A fitted model's guesses (not simulated directly):

1. KSrBO3 [P63/mmc]: ML-DFT (r2SCAN) formation energy -2.69 eV/atom
2. tetragonal SrPd2Sb2 [I4/mmm, no. 139]: ML-DFT (PBEsol) formation energy -0.76 eV/atom
3. rhombohedral LaMg4In2Al [R-3m, no. 166]: ML-DFT (r2SCAN) formation energy -0.23 eV/atom
4. a-HfO2 with a crystalline Ti3HfC4 overlayer: ML-DFT (r2SCAN) (remark: a learned potential made the glass; this method failed a lab check) effective work function 4.77 eV